{"formula": "CsTeSe3", "sg": "P21/c", "case": "N on Se's site", "xc": "ML-r2SCAN+rVV10 with HSE06 band edges", "remark": "further charges may be stable", "transition level above valence band (0/-1) [eV]": 0.23}